Surrogate-model predictions

| Compound | Functional | Remark | Work of separation W$_{sep}$ [J m-2] |
|---|---|---|---|
| TaN (10$\bar{1}$0) (P$\bar{6}$m2)/AgCl (100) interface | ML-r²SCAN+rVV10 | this method failed a lab check: work of separation | 0.7 |
| VIr$_3$ (111)/Co$_2$FeAl (111) interface | ML-r²SCAN+rVV10 | - | 4.6 |
| tetragonal YSi$_2$ (001)/TbTe (100) interface | ML-r²SCAN+rVV10 | - | 1 |
| CoAl (110)/PaIr$_3$ (110) interface | ML-r²SCAN+rVV10 | - | 5 |
| BaMgF$_4$ (010)/ZnSe (100) interface | ML-r²SCAN+rVV10 | - | 0.5 |
| Zn (0001)/Tm (0001) interface | ML-r²SCAN+rVV10 | - | 2.6 |
| Ba$_2$BiSbO$_6$ (11$\bar{2}$0)/SrN$_6$ (011) interface | ML-r²SCAN+rVV10 | - | 0.6 |
| P42/mnm Ti2N(110) on Fm-3m NbC(100) | ML-r²SCAN+rVV10 | - | 3.4 |
| P42/n Hf3Ge(110) on Pm-3m TaIr3(110) | ML-r²SCAN+rVV10 | - | 6.4 |
| CuAl (11$\bar{2}$)/Ni$_3$Ge (110) interface | ML-r²SCAN+rVV10 | - | 4.6 |
| P-6m2 WC(11-20) on R-3 SbI3(0001) | ML-r²SCAN+rVV10 | this method failed a lab check: work of separation | 1.1 |
| YCu$_5$ (0001)/Cu$_2$SnTe$_3$ (101) interface | ML-r²SCAN+rVV10 | - | 1.8 |
| Pm-3m TbMg(100) on Pm-3m HfIr3(100) | ML-r²SCAN+rVV10 | - | 4.9 |
| Pm-3m ErMg(100) on Cc Ga2Se3(010) | ML-r²SCAN+rVV10 | this method failed a lab check: work of separation | 2.5 |
| β-W (110)/Ru$_2$Si (010) interface | ML-r²SCAN+rVV10 | - | 5.5 |
| Nb$_3$B$_2$ (111)/LaZn$_5$ (10$\bar{1}$0) interface | ML-r²SCAN+rVV10 | - | 3.7 |
| CoSn$_2$ (101)/ThRh$_3$ (100) interface | ML-r²SCAN+rVV10 | - | 3.6 |
| Fe$_3$O$_4$ (100)/ScAs (100) interface | ML-r²SCAN+rVV10 | - | 1.5 |
| SrAl$_4$O$_7$ (001)/Ca$_3$PN (110) interface | ML-r²SCAN+rVV10 | - | 1.5 |
| cubic C (111)/Rb$_2$P$_3$ (111) interface | ML-r²SCAN+rVV10 | - | 1.3 |
| Fm-3m Al(111) on Pnma Sr3SiO(100) | ML-r²SCAN+rVV10 | this method failed a lab check: work of separation | 1.2 |
| Ir$_4$Si$_5$ (10$\bar{1}$)/AuSn (10$\bar{1}$1) interface | ML-r²SCAN+rVV10 | - | 2 |
| Ta$_5$N$_6$ (0001)/SrSb$_2$O$_6$ (11$\bar{2}$0) interface | ML-r²SCAN+rVV10 | this method failed a lab check: work of separation | 3.9 |
| RuAl (110)/MgCl$_2$ (0001) interface | ML-r²SCAN+rVV10 | this method failed a lab check: work of separation | 0.3 |
| Nb$_5$N$_6$ (10$\bar{1}$0)/Pd$_7$Se$_4$ (100) interface | ML-r²SCAN+rVV10 | - | 3 |
| MoP (10$\bar{1}$0)/monoclinic HfZrO$_4$ (001) [ferroelectric hafnia (100)] interface | ML-r²SCAN+rVV10 | this method failed a lab check: work of separation | 0.9 |
| La$_2$BiO$_2$ (101)/Ti$_5$Al$_2$C$_3$ (0001) interface | ML-r²SCAN+rVV10 | - | 2.7 |
| BaF$_2$ (110)/trigonal GeO$_2$ (10$\bar{1}$1) interface | ML-r²SCAN+rVV10 | - | 0.8 |
| Im-3m Na(100) on P42/mnm TaO2(100) | ML-r²SCAN+rVV10 | - | 0.9 |
| YGe (010)/Ni$_2$In$_3$ (10$\bar{1}$0) interface | ML-r²SCAN+rVV10 | - | 2.7 |
| InAs (110)/YAlO$_3$ (100) interface | ML-r²SCAN+rVV10 | - | 0.6 |
| Pm-3m CuAu3(100) on C2/m Pt3Si(110) | ML-r²SCAN+rVV10 | - | 3.1 |